Learned estimates of DFT results (not first-principles results).

compound & symmetry & theory & ⟨ħω_p⟩ [eV] \\
\hline
Pa3Mn2RhSn3 & P-6 & ML-r2SCAN, from the Fermi surface & 1.8 \\